At the ML-r²SCAN level, HfO$_2$ with a Co$_3$Os metal gate (remark: a learned potential made the glass; this method failed a lab check) shows a gate electrode EWF of 4.32 eV. According to ML-r²SCAN, largely disordered Ni3Lu on amorphous HfSiO4 (remark: a learned potential made the glass; this method failed a lab check) has a gate electrode EWF of 4.02 eV.